Q: What does ML-r2SCAN give for Fr2RbYF6 (No. 225) (T/K = 300)?
A: The κph with boundary scattering for 100 nm grains is 0.69 W/m-K.

Q: What does ML-r2SCAN give for VIrF6 (R-3) (at 300 K)?
A: The κph with boundary scattering for 100 nm grains is 9.1 W/m-K.

Q: What does ML-r2SCAN+U give for CoTiSbO6 (No. 102) (T/K = 300)?
A: The κph with boundary scattering for 100 nm grains is 8.3 W/m-K.

Task: estimate the ML-r2SCAN+rVV10 result for BaSm2S4 (No. 62) (T/K = 300).
Answer: κph with boundary scattering for 100 nm grains 1.83 W/m-K

Q: What does ML-r2SCAN+rVV10 give for HgPbS2 (Pmn21) (at 300 K)?
A: The κph with boundary scattering for 100 nm grains is 0.58 W/m-K.

Task: estimate the ML-r2SCAN result for ordered Zn0.5Cd0.5SiP2 (No. 82) (T/K = 300).
Answer: κph with boundary scattering for 100 nm grains 4.9 W/m-K

Task: estimate the ML-r2SCAN+U result for Mn2HfO4 (No. 55) (T/K = 300).
Answer: κph with boundary scattering for 100 nm grains 3.71 W/m-K

Task: estimate the ML-r2SCAN result for Ca3Hf2Cu3Sn2O14 (P-1) (at 300 K).
Answer: κph with boundary scattering for 100 nm grains 2.57 W/m-K

Task: estimate the ML-r2SCAN result for Ba2ZrSi8O20 (No. 97) (T/K = 300).
Answer: κph with boundary scattering for 100 nm grains 1.33 W/m-K

Task: estimate the ML-r2SCAN+U result for NaCrW2O8 (No. 13) (T/K = 300).
Answer: κph with boundary scattering for 100 nm grains 3.30 W/m-K

Task: estimate the ML-r2SCAN result for KRa3RuO6 (No. 167) (T/K = 300).
Answer: κph with boundary scattering for 100 nm grains 2.03 W/m-K

Q: What does ML-r2SCAN give for C7H5Cl2NO (No. 9) (T/K = 300)?
A: The κph with boundary scattering for 100 nm grains is 1.23 W/m-K.

Task: estimate the ML-r2SCAN result for Sc2Ag12TeSe4O22 (No. 148) (T/K = 300).
Answer: κph with boundary scattering for 100 nm grains 0.69 W/m-K

Q: What does ML-r2SCAN give for KCsLaTaO5 (No. 129) (T/K = 300)?
A: The κph with boundary scattering for 100 nm grains is 1.66 W/m-K.

Task: estimate the ML-r2SCAN result for CaZr(AlO3)2 (No. 167) (T/K = 300).
Answer: κph with boundary scattering for 100 nm grains 5.2 W/m-K

Task: estimate the ML-r2SCAN+U result for Mn5WO8 (No. 12) (T/K = 300).
Answer: κph with boundary scattering for 100 nm grains 2.91 W/m-K

Q: What does ML-r2SCAN+rVV10 give for Cs6CoSe4 (No. 186) (T/K = 300)?
A: The κph with boundary scattering for 100 nm grains is 0.422 W/m-K.

Q: What does ML-r2SCAN give for C9H12N2O2S (No. 4) (T/K = 300)?
A: The κph with boundary scattering for 100 nm grains is 1.30 W/m-K.

Task: estimate the ML-r2SCAN result for ordered CaMg0.2Cd0.8O2 (No. 12) (T/K = 300).
Answer: κph with boundary scattering for 100 nm grains 3.62 W/m-K

Q: What does ML-r2SCAN+U give for Mg2MnTaO6 (No. 11) (T/K = 300)?
A: The κph with boundary scattering for 100 nm grains is 3.85 W/m-K.

Q: What does ML-r2SCAN+rVV10 give for CdPtBr6 (P-31c) (at 300 K)?
A: The κph with boundary scattering for 100 nm grains is 0.73 W/m-K.

Q: What does ML-r2SCAN give for Li14NbVP8 (No. 148) (T/K = 300)?
A: The κph with boundary scattering for 100 nm grains is 2.01 W/m-K.

Q: What does ML-r2SCAN+U give for Mg3Ti2FeO9 (P-3m1) (at 300 K)?
A: The κph with boundary scattering for 100 nm grains is 4.13 W/m-K.

Task: estimate the ML-r2SCAN result for Ba5Ta4SbPO20 (No. 123) (T/K = 300).
Answer: κph with boundary scattering for 100 nm grains 2.38 W/m-K